| Crystal | Space group | Theory | Remark | Result |
|---|---|---|---|---|
| melt-quenched amorphous (B$_{0.73}$Al$_{0.27}$)$_{2}$O$_{3}$ | - | ML-r2SCAN+rVV10 | a learned potential made the glass | mass density 2.11 g/cm3 |
| CaYGa$_{4}$ intermetallic | I-4m2 | ML-r²SCAN | - | formation energy per atom -0.65 eV atom⁻¹ |